{"formula": "BiGeSe4", "sg": "No. 14", "case": "temp. 300 K", "xc": "ML-r²SCAN+rVV10", "isotopically pure κph [W/m·K]": 0.63}